# ML estimates for known or invented materials

## amorphous Zn49Si34B17 oxide
ML-r2SCAN with HSE06's shift results
remark: a learned potential made the glass; this method failed a lab check
predicted Tauc band gap: 4.17 eV

## GeAsSe glass (atomic ratio Ge:As:Se = 17:19:64)
ML-r2SCAN with HSE06's shift results
remark: a learned potential made the glass; this method failed a lab check
predicted Tauc band gap: 1.72 eV

## ZrSbTeSe glass (atomic ratio Zr:Sb:Te:Se = 26:31:23:20)
ML-r2SCAN with HSE06's shift results
remark: a learned potential made the glass; this method failed a lab check
predicted Tauc band gap: 1.14 eV

## AsTeS glass (atomic ratio As:Te:S = 16:11:73)
ML-r2SCAN with HSE06's shift results
remark: a learned potential made the glass; this method failed a lab check
predicted Tauc band gap: 1.64 eV